## VS2/ML MoS2
ML-r2SCAN+rVV10 with HSE06 band edges results
remark: this method failed a lab check
electron barrier: 1.34 eV

## Td-WTe2/ML SnSe2
ML-r2SCAN+rVV10 with HSE06 band edges results
remark: this method failed a lab check
electron barrier: 0.21 eV

## monolayer GaS on Mo(100)
ML-r2SCAN+rVV10 with HSE06 band edges results
remark: this method failed a lab check
electron barrier: 1.46 eV

## monolayer PtSe2 on Ni(111)
ML-r2SCAN+rVV10 with HSE06 band edges results
remark: this method failed a lab check
electron barrier: 1.12 eV

## TaS2/ML PtS2
ML-r2SCAN+rVV10 with HSE06 band edges results
remark: this method failed a lab check
electron barrier: 1.71 eV

## IrTe2/ML MoS2
ML-r2SCAN+rVV10 with HSE06 band edges results
remark: this method failed a lab check
electron barrier: 0.79 eV

## CoSi2(110)/ML PtS2
ML-r2SCAN+rVV10 with HSE06 band edges results
remark: this method failed a lab check
electron barrier: 1.10 eV

## In(001)/ML MoS2
ML-r2SCAN+rVV10 with HSE06 band edges results
remark: this method failed a lab check
electron barrier: 0.34 eV

## Mo(110)/ML HfS2
ML-r2SCAN+rVV10 with HSE06 band edges results
remark: this method failed a lab check
electron barrier: 0.41 eV

## TiS2/ML HfSe2
ML-r2SCAN+rVV10 with HSE06 band edges results
remark: this method failed a lab check
electron barrier: 1.03 eV

## VSe2/ML GeS
ML-r2SCAN+rVV10 with HSE06 band edges results
remark: this method failed a lab check
electron barrier: 1.90 eV

## monolayer BiOBr on Bi(01-12)
ML-r2SCAN+rVV10 with HSE06 band edges results
remark: this method failed a lab check
electron barrier: -0.34 eV

## Cu(100)/ML HfS2
ML-r2SCAN+rVV10 with HSE06 band edges results
remark: this method failed a lab check
electron barrier: 0.29 eV

## monolayer BiOBr on TiC(100)
ML-r2SCAN+rVV10 with HSE06 band edges results
remark: this method failed a lab check
electron barrier: -0.20 eV

## Ti3C2Cl2/ML WSe2
ML-r2SCAN+rVV10 with HSE06 band edges results
remark: this method failed a lab check
electron barrier: 1.14 eV

## monolayer BiOBr on Nb2CS2
ML-r2SCAN+rVV10 with HSE06 band edges results
remark: this method failed a lab check
electron barrier: 0.86 eV

## Ti2CCl2/ML h-BN
ML-r2SCAN+rVV10 with HSE06 band edges results
remark: this method failed a lab check
electron barrier: 3.68 eV

## monolayer WSe2 on IrTe2
ML-r2SCAN+rVV10 with HSE06 band edges results
remark: this method failed a lab check
electron barrier: 1.24 eV

## Td-MoTe2/ML Bi2Te3
ML-r2SCAN+rVV10 with HSE06 band edges results
remark: this method failed a lab check
electron barrier: -0.20 eV

## TiN(100)/ML ZrSe2
ML-r2SCAN+rVV10 with HSE06 band edges results
remark: this method failed a lab check
electron barrier: 0.18 eV

## Pd(111)/ML ZrS2
ML-r2SCAN+rVV10 with HSE06 band edges results
remark: this method failed a lab check
electron barrier: 0.62 eV

## NiAl(110)/ML SnSe2
ML-r2SCAN+rVV10 with HSE06 band edges results
remark: this method failed a lab check
electron barrier: 0.36 eV

## Ru(11-20)/ML MoSi2N4
ML-r2SCAN+rVV10 with HSE06 band edges results
remark: this method failed a lab check
electron barrier: 0.10 eV

## Ru(10-10)/ML MoSSe (S side down)
ML-r2SCAN+rVV10 with HSE06 band edges results
remark: this method failed a lab check
electron barrier: 0.71 eV

## Ga(010)/ML SnSe
ML-r2SCAN+rVV10 with HSE06 band edges results
remark: this method failed a lab check
electron barrier: 0.71 eV

## CoSi2(111)/ML PdSe2
ML-r2SCAN+rVV10 with HSE06 band edges results
remark: this method failed a lab check
electron barrier: 1.02 eV

## VN(100)/ML WSSe (Se side down)
ML-r2SCAN+rVV10 with HSE06 band edges results
remark: this method failed a lab check
electron barrier: 0.57 eV

## monolayer InSe on Ag(110)
ML-r2SCAN+rVV10 with HSE06 band edges results
remark: this method failed a lab check
electron barrier: 0.10 eV

## PtTe/ML PdS2
ML-r2SCAN+rVV10 with HSE06 band edges results
remark: this method failed a lab check
electron barrier: 0.83 eV

## monolayer ZrS3 on IrO2(110)
ML-r2SCAN+rVV10 with HSE06 band edges results
remark: this method failed a lab check
electron barrier: 0.75 eV

## Al(100)/ML MoSSe (S side down)
ML-r2SCAN+rVV10 with HSE06 band edges results
remark: this method failed a lab check
electron barrier: 0.39 eV

## Ni(100)/ML PtS2
ML-r2SCAN+rVV10 with HSE06 band edges results
remark: this method failed a lab check
electron barrier: 1.25 eV